Crystal	Space group	Case	Method	Monoisotopic lattice thermal conductivity [W/(m K)]
Ca6Sc2Se3O6	C2	at 300 K	ML-DFT-r2SCAN	3.9